{"compound": "ZrS3 monolayer on a Cu (110) electrode", "method": "ML-r2SCAN+rVV10", "unrelaxed W_sep [J m-2]": 1.98}
{"compound": "SnSe monolayer on a HfSiS electrode", "method": "ML-r2SCAN+rVV10", "unrelaxed W_sep [J m-2]": 0.38}
{"compound": "MoSe2 monolayer on a HfSiS electrode", "method": "ML-r2SCAN+rVV10", "unrelaxed W_sep [J m-2]": 0.30}
{"compound": "SnO monolayer on a NbN (100) electrode", "method": "ML-r2SCAN+rVV10", "unrelaxed W_sep [J m-2]": 1.16}
{"compound": "MoTe2 monolayer on an Au (111) electrode", "method": "ML-r2SCAN+rVV10", "unrelaxed W_sep [J m-2]": 0.77}
{"compound": "ZrS2 monolayer on a Tl (0001) electrode", "method": "ML-r2SCAN+rVV10", "unrelaxed W_sep [J m-2]": 0.64}
{"compound": "monolayer InSe on ZrSiTe", "method": "ML-r2SCAN+rVV10", "unrelaxed W_sep [J m-2]": 0.26}
{"compound": "monolayer HfSe2 on Y(0001)", "method": "ML-r2SCAN+rVV10", "unrelaxed W_sep [J m-2]": 2.13}
{"compound": "PdS2 monolayer on a PdTe2 electrode", "method": "ML-r2SCAN+rVV10", "unrelaxed W_sep [J m-2]": 0.30}
{"compound": "monolayer SnS2 on Cr(110)", "method": "ML-r2SCAN+rVV10", "unrelaxed W_sep [J m-2]": 7.60}
{"compound": "WSSe monolayer (Se side down) on an Ag (100) electrode", "method": "ML-r2SCAN+rVV10", "unrelaxed W_sep [J m-2]": 0.66}
{"compound": "MoS2 monolayer on a Sb (01-12) electrode", "method": "ML-r2SCAN+rVV10", "unrelaxed W_sep [J m-2]": 0.36}
{"compound": "HfSe2 monolayer on an AuIn2 (111) electrode", "method": "ML-r2SCAN+rVV10", "unrelaxed W_sep [J m-2]": 0.48}
{"compound": "monolayer PtS2 on HfN(100)", "method": "ML-r2SCAN+rVV10", "unrelaxed W_sep [J m-2]": 2.63}
{"compound": "GaSe monolayer on a Sn (101) electrode", "method": "ML-r2SCAN+rVV10", "unrelaxed W_sep [J m-2]": 0.28}
{"compound": "α-In2Se3 monolayer (octahedral In down) on a ZrC (100) electrode", "method": "ML-r2SCAN+rVV10", "unrelaxed W_sep [J m-2]": 0.70}